Learned estimates of DFT results for materials that may not exist (not first-principles results).

amorphous SiO2/HfO2 with an oxide layer of 50% Ag and 50% Ra
functional: ML-r2SCAN meta-GGA
remark: a learned potential made the glass; this method failed a lab check; the HfO2 is largely crystalline
threshold shift: -1.215 V